Estimates, from a fitted model

# ML-estimated Debye temperature [kelvin]; ML-estimated thermal conductivity k [W/(cm K)]; ML-estimated rigidity modulus [GPa]; ML-estimated heat of formation [eV/atom]
intermetallic Mg4Ta6Pd7 is 266, 0.243, 59, -0.38
TbMn3TlO5 (terbium manganese thallium oxide) is 347, 0.0210, 48.3, -2.26
intermetallic YV6Al0.15Sn5.85 is 408, 0.0351, 78, -0.29
B6Ni12Tm (R-3m, no. 166) is 496, 0.236, 101, -0.39
intermetallic TmCuBi2 is 160, 0.253, 23.1, -0.47
BaFeGe3 is 267, 0.054, 38.3, -0.38
Sc2Fe2C3 (scandium iron carbide) is 512, 0.092, 76, -0.44
ScSiPt2 (Fm-3m) is 264, 0.121, 56, -1.11
intermetallic Li2Al3 is 518, 0.361, 32.1, -0.17
V2.4GaSb1.6Se8 is 219, 0.0085, 21.6, -0.64
Sr2Ti4O is 301, 0.0204, 34.1, -0.81
HoP2Ru4 is 367, 0.112, 90, -0.78
intermetallic ZnIn3 is 148, 0.74, 10.5, -0.03
CaCo1.86Te0.02As1.98 is 275, 0.150, 45.7, -0.64
SrK2P4 is 268, 0.0143, 15.3, -0.71
Mg0.4Mn1.6SiO4 is 561, 0.0260, 56, -2.70
Al8Cr17Co17Cu8Pd17Pt33 is 317, 0.214, 86, -0.32
GaGeSe is 234, 0.112, 22.7, -0.57
SMo2 is 347, 0.115, 65, -0.40
Mo3N4 (molybdenum nitride) is 625, 0.189, 161, -0.44
Ca6W2ON6 is 413, 0.0385, 57, -1.37
intermetallic Ce0.6Er0.4 is 139, 0.072, 15.7, -0.07
Ta4GaSb3Pd3Se11 is 197, 0.0109, 23.7, -0.64
intermetallic Cd0.9Au0.1 is 162, 0.62, 17.5, -0.06
BaCr2Ge2 (barium chromium germanide) is 268, 0.0305, 35.2, -0.35
Ge2SiAs2.7Sb0.3 (C2/m, no. 12) is 265, 0.053, 27.0, -0.09
intermetallic CoAu is 249, 0.451, 53, 0.10
Pt2TiP4S14 is 216, 0.0429, 13.3, -0.50
intermetallic Nb2.41Mn0.59 (P63/mmc, no. 194) is 319, 0.247, 52, -0.03
SrEuZnAs3O11 is 368, 0.0271, 37.2, -2.17
Pb0.4Cd0.6Se0.2Te0.8 (Fm-3m, no. 225) is 146, 0.00415, 14.5, -0.43
MgPd2P (magnesium palladium phosphide) is 243, 0.168, 40.0, -0.71